Surrogate-model predictions.

ML-DFT-r2SCAN run on Tm₄Ba₃O₉ in R32 finished: optical dielectric constant calculated with r2SCAN = 3.9
ML-r2SCAN and HSE06 run on Hf8In2Ge7F62 in P21/c finished: ε_∞ = 2.2
ML-DFT-HSE06 run on Na3CeNbO6 in R-3m finished: ε_∞ = 3.6
ML-DFT-r2SCAN run on PdGeSbO₆ in C2/c finished: ε_∞ = 7.5
ML-DFT-r2SCAN run on GaHgBSiAs₄ in I4̄ finished: optical dielectric constant calculated with r2SCAN = 14
ML-DFT-HSE06 run on VPt₂O₆ in C2/m finished: ε_∞ = 7.5
ML-DFT-r2SCAN run on Hg₂SiO₄ in I4̄ finished: optical dielectric constant calculated with r2SCAN = 4.6
ML-DFT-r2SCAN run on Mg3V6Cr6Ge19S46 in Pccn finished: optical dielectric constant calculated with r2SCAN = 9
ML-DFT-r2SCAN run on MoSrO₄ in I4₁/a finished: ε_∞ = 3.5
ML-DFT-HSE06 run on Co₂Fe₃Ti₆Li₅Si₄O₃₀ in R3 finished: ε_∞ = 4.3
ML-DFT-HSE06 run on MoO₂F₂ in Cmcm finished: ε_∞ = 3.2
ML-DFT-r2SCAN run on Ga2MoO6 in P321 finished: optical dielectric constant calculated with r2SCAN = 5.5
ML-DFT-r2SCAN run on Ca₃BaK₄As₄O₁₂ in P3 finished: optical dielectric constant calculated with r2SCAN = 3.1
ML-DFT-r2SCAN run on Ba2Mg2Sb2Te in Pbam finished: ε_∞ = 8.0
ML-DFT-r2SCAN run on In₃V₃Se₂O₁₆ in Cmcm finished: optical dielectric constant calculated with r2SCAN = 3.9
ML-DFT-HSE06 run on ZnBeSi₂As₄ in I4̄ finished: ε_∞ = 10
ML-DFT-r2SCAN run on Ga16Sb2As7N7 in P-1 finished: optical dielectric constant calculated with r2SCAN = 11
ML-DFT-HSE06 run on MnZr₂Cr₃O₁₂ in R3 finished: ε_∞ = 6.0
ML-r2SCAN+U+rVV10 and HSE06 run on Ta₂MgF₁₂ in P1̄ finished: ε_∞ = 2.2
ML-DFT-r2SCAN run on Cs5Li2Np7AuS19 in Cmcm finished: optical dielectric constant calculated with r2SCAN = 6.3
ML-DFT-HSE06 run on Ir₂Pr₅O₁₂ in C2/m finished: ε_∞ = 5.8
ML-DFT-HSE06 run on CuAg₂F₄ in I4/m finished: ε_∞ = 3.0
ML-DFT-HSE06 run on Ag₃CrP₂O₈ in C2/m finished: ε_∞ = 3.7
ML-DFT-r2SCAN run on H₁₇C₁₀NO₂ in Immm finished: ε_∞ = 2.4
ML-HSE06, on the structure from r2SCAN+U run on Ti₅Cr₄SiO₁₈ in P1 finished: ε_∞ = 5.1
ML-DFT-r2SCAN run on Ca₃SbN in Pnma finished: ε_∞ = 8
ML-HSE06, on the structure from r2SCAN+U run on InCu₃O₆ in Cmmm finished: ε_∞ = 9
ML-DFT-r2SCAN run on K5Rb2Nd2Al9V4O30 in Pc finished: ε_∞ = 2.7
ML-DFT-HSE06 run on Hf₂Li₃Si₄N₉ in C2/c finished: ε_∞ = 4.9
ML-DFT-r2SCAN run on MgCsAsO₄ in P6₃ finished: ε_∞ = 2.5
ML-DFT-r2SCAN run on AlPrSrBaH₁₀ in P1̄ finished: ε_∞ = 4.5
ML-DFT-HSE06 run on PdS₂ in R3̄m finished: ε_∞ = 14